Values estimated by a neural network for real and hypothetical materials.

## C18H28N4O2Cu2Si (space group P-1)
ML-r2SCAN+rVV10 results
predicted band gap: 2.38 eV

## P63mc CdS(11-20) on F-43m DyNiSb(100)
ML-r2SCAN+rVV10 results
remark: this method failed a lab check
work of separation: 1.36 J/m²